K3ScSi2O7 [No. 4] was studied in ML-r2SCAN and HSE06, where its below-bandgap Fresnel reflectance equals 0.054.